Estimates for ideal, clean interfaces

At the ML-estimated r²SCAN+rVV10 level, the Ti(101̄1) (P6₃/mmc)/BaSnF₆(011̄2) (R3̄) interface (remark: this method failed a lab check: work of separation) shows an interfacial work of separation of 3.54 J/m².
At the ML-estimated r²SCAN+rVV10 level, the Ti₂AlC(0001) (P6₃/mmc)/HgIn(112̄0) (R3̄m) interface shows an interfacial work of separation of 2.99 J/m².
At the ML-estimated r²SCAN+rVV10 level, the ZnS(110) (F4̄3m)/SnSe₂(0001) (P3̄m1) interface shows an interfacial work of separation of 0.21 J/m².
At the ML-estimated r²SCAN+rVV10 level, Pnma TiB(101) on R-3m Bi2Te3(0001) (remark: this method failed a lab check: work of separation) shows an interfacial work of separation of 2.6 J/m².
According to ML-estimated r²SCAN+rVV10, the NbAs(103) (I4₁md)/Cu₆Sn₅(001) (C2/c) interface has an interfacial work of separation of 1.73 J/m².
At the ML-estimated r²SCAN+rVV10 level, I41/amd ScPO4(110) on Fm-3m MgO(100) shows an interfacial work of separation of 0.76 J/m².
According to ML-estimated r²SCAN+rVV10, the MnGa(001) (P4/mmm)/Li₂CeP₂(101̄1) (P3̄m1) interface (remark: this method failed a lab check: work of separation) has an interfacial work of separation of 1.99 J/m².
At the ML-estimated r²SCAN+rVV10 level, Fm-3m CoSi2(111) on P63/mmc Pm(0001) shows an interfacial work of separation of 4 J/m².
At the ML-estimated r²SCAN+rVV10 level, P63/mmc Be(0001) on C2/m In2Si2O7(110) (remark: this method failed a lab check: work of separation) shows an interfacial work of separation of 1.35 J/m².
According to ML-estimated r²SCAN+rVV10, the TiAlN₂(110) (P4/mmm) [rock salt (100)]/CuAlTe₂(001) (I4̄2d) interface (remark: this method failed a lab check: work of separation) has an interfacial work of separation of 0.65 J/m².
According to ML-estimated r²SCAN+rVV10, the VH₂(111) (Fm3̄m)/SrBiO₃(011) (P2₁/c) interface (remark: this method failed a lab check: work of separation) has an interfacial work of separation of 1.91 J/m².
At the ML-estimated r²SCAN+rVV10 level, P63/mmc Be(0001) on I41md NbAs(101) shows an interfacial work of separation of 2.71 J/m².
At the ML-estimated r²SCAN+rVV10 level, the LiPb(101̄1) (R3̄m)/Nb(100) (Im3̄m) interface shows an interfacial work of separation of 2.15 J/m².
At the ML-estimated r²SCAN+rVV10 level, the AuSn(0001) (P6₃/mmc)/Y₅Ge₃(0001) (P6₃/mcm) interface shows an interfacial work of separation of 3.05 J/m².
According to ML-estimated r²SCAN+rVV10, Fm-3m Mg2Ge(110) on P21/m PbTi3O7(100) has an interfacial work of separation of 1 J/m².
At the ML-estimated r²SCAN+rVV10 level, the Cu₃Al(021) (Pmmn)/Y₃Ge₄(001) (Cmcm) interface shows an interfacial work of separation of 2.16 J/m².